Rough figures, taken from calculations and perturbed at random

Compound	Symmetry	System	Theory	Remark	E_b (positive if bound) for (S_O-Sn_Hf)^{-2} formed from S_O^{0} + Sn_Hf^{-2} [eV]
monoclinic HfO2	P21/c	S on O's site next to Sn on Hf's site	approximate HSE06 hybrid DFT	a level of S_O–Sn_Hf may be missing	0.93